YBa7F17 [F-43m] / ML-r2SCAN / hole effective mass m_p* 14.6 m_e
Zn3Mg3Si2Ge4P12 [P-4] / ML-r2SCAN / hole effective mass m_p* 0.57 m_e
CuCaNaCl4 [Pnma] / ML-r2SCAN / hole effective mass m_p* 10.2 m_e
Cs2RbAs2Cl9 [P-3m1] / ML-r2SCAN+rVV10 / hole effective mass m_p* 1.14 m_e
Pb4Ca3SrNa8Cl24 [Pbcn] / ML-r2SCAN+rVV10 / hole effective mass m_p* 3.8 m_e
V2OF2 [P-3m1] / ML-r2SCAN+rVV10 / hole effective mass m_p* 13.6 m_e
Te2Ir3AuS12 [P21] / ML-r2SCAN / hole effective mass m_p* 1.50 m_e
CdSb2 [P1] / ML-r2SCAN+rVV10 / hole effective mass m_p* 0.39 m_e
BaLa2NiO5 [Immm] / ML-r2SCAN+U / hole effective mass m_p* 2.04 m_e
IrCa3NiO6 [R-3c] / ML-r2SCAN / hole effective mass m_p* 2.72 m_e
Ir6Bi3CuCoGa4Nb7 [Cc] / ML-r2SCAN / hole effective mass m_p* 1.20 m_e
HgSr2O3 [R-3m] / ML-r2SCAN / hole effective mass m_p* 2.63 m_e
CdBe3MgSe5 [Pmmn] / ML-r2SCAN+rVV10 / hole effective mass m_p* 0.80 m_e
YCeH2Br4 [P-6m2] / ML-r2SCAN+rVV10 / hole effective mass m_p* 25.7 m_e
SnTiLa2O6 [P21/c] / ML-r2SCAN+U / hole effective mass m_p* 1.19 m_e
PtSi64 [R-3m] / ML-r2SCAN / hole effective mass m_p* 0.37 m_e
MgNa6H8 [P21] / ML-r2SCAN / hole effective mass m_p* 4.1 m_e
CuOs2F12 [P-1] / ML-r2SCAN+rVV10 / hole effective mass m_p* 16.1 m_e
Mg4NiO4(OH)2 [R-3m] / ML-r2SCAN+U / hole effective mass m_p* 4.2 m_e
C20H16Br2 [P-1] / ML-r2SCAN+rVV10 / hole effective mass m_p* 4.9 m_e
PbKCl2F [P21/m] / ML-r2SCAN+rVV10 / hole effective mass m_p* 2.14 m_e
AgGeSbSe3 [P3m1] / ML-r2SCAN+rVV10 / hole effective mass m_p* 0.38 m_e
CuVSnP3O12 [R3c] / ML-r2SCAN+U / hole effective mass m_p* 12.4 m_e
Cs2LuSiBiSeO8 [C2/m] / ML-r2SCAN / hole effective mass m_p* 5.6 m_e
K6HBr5 [P4/mnc] / ML-r2SCAN+rVV10 / hole effective mass m_p* 9.1 m_e
MnEu2CaRb2Cl10 [I4mm] / ML-r2SCAN+U+rVV10 / hole effective mass m_p* 46 m_e
TiMoO4F2 [P-1] / ML-r2SCAN+rVV10, averaged at 300 K / average effective mass of holes 3.2 m_e
MoNi2O5 [I4mm] / ML-r2SCAN / hole effective mass m_p* 2.55 m_e
Na6GeWF12 [C2/c] / ML-r2SCAN / hole effective mass m_p* 27.9 m_e
Si9H3F5O2 [P-1] / ML-r2SCAN+rVV10 / hole effective mass m_p* 1.26 m_e
C8H10S4O5 [P-1] / ML-r2SCAN+rVV10 / hole effective mass m_p* 5.6 m_e
P20H14Cl2 [P21/c] / ML-r2SCAN+rVV10 / hole effective mass m_p* 2.92 m_e